Output of a DFT surrogate for possibly hypothetical materials.

Na2P2O7 (C2/m), (001) surface by ML-r²SCAN → γ<sub>surf</sub> 0.33 J m⁻²
orthorhombic perovskite LaTmO<sub>3</sub> by ML-r²SCAN → static dielectric constant 33.8
Cs2BaGeSe4 (P2/m) by ML-r²SCAN+rVV10 → hole eff. mass 1.35 m_0
Mg<sub>2</sub>Ti<sub>3</sub>O<sub>8</sub> (P6<sub>3</sub>mc), Ge substitutional on Mg by ML-r²SCAN with HSE06 band edges (remark: further charges may be stable) → ε(+/0) − E<sub>v</sub> 3.83 eV
KSr<sub>3</sub>Be<sub>3</sub>(BO<sub>3</sub>)<sub>3</sub>F<sub>4</sub> (R3m) by ML-r²SCAN → static dielectric constant 7.7
KPO3 (P21/c), Br on O's site by ML-r²SCAN with HSE06 band edges (remark: further charges may be stable) → ε(0/−) − E<sub>v</sub> 4.18 eV
crystalline Pt<sub>3</sub>Tc on Al<sub>2</sub>O<sub>3</sub> by ML-r²SCAN (remark: a learned potential made the glass; this method failed a lab check) → effective work function (EWF) 5.32 eV
K<sub>0.5</sub>Na<sub>0.5</sub>TaO<sub>3</sub>–La<sub>0.5</sub>Y<sub>0.5</sub>ScO<sub>3</sub> heterointerface, strained to AgTaO<sub>3</sub> (001) by an ML model of a dielectric-dependent hybrid + SOC (remark: this method failed a lab check) → conduction band offset E<sub>c</sub>(second layer) − E<sub>c</sub>(first layer) 2.62 eV
Ba<sub>2</sub>Hf<sub>3</sub>Zr<sub>2</sub>O<sub>12</sub> (C2) by ML-r²SCAN → static dielectric constant 24.8
Sr<sub>2</sub>FeTiO<sub>5</sub> (Ima2) by ML-r²SCAN+U (remark: without LO-TO splitting) → highest phonon wavenumber at q = 0 (without LO–TO splitting) 753 cm⁻¹
Ca<sub>2</sub>VAgTeI<sub>6</sub> (P-42<sub>1</sub>c) by ML-HSE06 → estimated VBM–CBM gap 1.46 eV
Ti<sub>0.7</sub>Hf<sub>0.3</sub>O<sub>1.65</sub>/1L-MoS<sub>2</sub> by ML-r²SCAN with hybrid band edges (remark: a learned potential made the glass; this method failed a lab check) → CBO (barrier for electrons) 0.95 eV